AgInS4Sb2Te2Tl2 [Cc]
functional: ML-HSE06
predicted band gap: 1.5 eV